Approximate values from a learned model for materials that may not exist (not first-principles results)

crystal & symmetry & system & theory & remark & result \\
\hline
Ag$_{2}$Al$_{2}$TeS$_{3}$ & C2, no. 5 & T = 300 K & ML-r2SCAN+rVV10 & - & isotopically pure lattice thermal conductivity 0.77 W/(m K) \\
Sc$_{2}$TiN$_{2}$ & P-3m1, no. 164 & - & ML-r2SCAN meta-GGA & - & plasma frequency 3.13 eV \\
B2O3 & I-43d & - & ML-HSE06 hybrid DFT & - & estimated band gap 7.99 eV \\
amorphous Co66Hf13Si15Zr6 & - & - & ML-r2SCAN meta-GGA & a learned potential made the glass; the modulus is about 15% above a fully relaxed glass's & Young's modulus 154 GPa \\
LaMgPt$_{2}$Ga$_{2}$ & P-3m1, no. 164 & - & ML-r2SCAN meta-GGA & - & estimated band gap 0.00 eV \\
amorphous Ta78Bi17Ge5 oxide & - & - & ML-r2SCAN with HSE06's shift & a learned potential made the glass; this method failed a lab check & estimated Tauc gap 4.46 eV \\
GdCrSnSe6 & Cc & - & ML-r2SCAN+U & - & mean electron effective mass 1.36 electron masses \\
ScTcNi$_{6}$ & P4/mmm, no. 123 & - & ML-r2SCAN meta-GGA & - & estimated band gap 0.00 eV \\
Sn$_{3}$Cd & I4/mmm, no. 139 & - & ML-r2SCAN meta-GGA & - & resistivity at 300 K 13.9 μΩ cm \\
Ir2SiAs & Amm2 & - & ML-HSE06 hybrid DFT & - & estimated band gap 0.00 eV \\
amorphous Si$_{36}$Hf$_{2.3}$O$_{32.1}$N$_{29.6}$ & - & - & ML-r2SCAN+rVV10 & a learned potential made the glass & density 3.15 g/cm³ \\
TaMg & Cmmm, no. 65 & - & ML-r2SCAN meta-GGA & - & shear modulus 41.7 GPa \\
film of orthorhombic Sr$_{2}$Ta$_{2}$O$_{7}$ (010) on rhombohedral CsGeI$_{3}$ (11-20) & - & - & ML-r2SCAN+rVV10 with HSE06 band edges & - & valence offset (film less substrate) -2.05 eV \\
CrNiPtRh & C2/c, no. 15 & - & ML-r2SCAN meta-GGA & - & shear modulus 106 GPa \\
(101)-oriented W$_{15}$MgB$_{16}$ surface & C2, no. 5 & - & ML-r2SCAN meta-GGA & - & surface energy 2.35 J/m² \\
amorphous Hf55La32Sc13 oxide & - & - & ML-r2SCAN+rVV10 & a learned potential made the glass & density 7.70 g/cm³ \\
(0001)-oriented SrMg$_{2}$Cu$_{3}$ surface & P6/mmm, no. 191 & - & ML-r2SCAN meta-GGA & - & surface energy 0.88 J/m² \\
film of trigonal Ge$_{2}$As$_{2}$Te$_{5}$ (0001) on tetragonal MgF$_{2}$ (100) & - & - & ML-r2SCAN+rVV10 with HSE06 band edges & - & valence offset (film less substrate) 6.61 eV \\
MnSi$_{3}$H$_{3}$O$_{8}$ & Cm, no. 8 & - & ML-r2SCAN meta-GGA & without LO-TO splitting & highest zone-center phonon frequency 2959 cm⁻¹ \\
Zr2IrRhAs2 & Pm & - & ML-r2SCAN meta-GGA & - & hole mass 0.53 m_e \\
monolayer ZrNCl on AuIn2(111) & - & - & ML-r2SCAN+rVV10 & - & unrelaxed work of separation 0.29 J/m² \\
K$_{2}$SiO$_{3}$ & Pnma, no. 62 & - & ML-HSE06 hybrid DFT & - & electronic permittivity 2.39 \\
GaSb/In0.0625Al0.4375Ga0.5As0.5Sb0.5 on InAs(001) & - & - & ML-HSE06 + SOC & this method failed a lab check & hole barrier from the first layer into the second 0.36 eV \\
amorphous Al$_{22.2}$P$_{5.2}$B$_{5.2}$Si$_{4.4}$O$_{63}$ & - & - & ML-r2SCAN+rVV10 & a learned potential made the glass & density 2.69 g/cm³ \\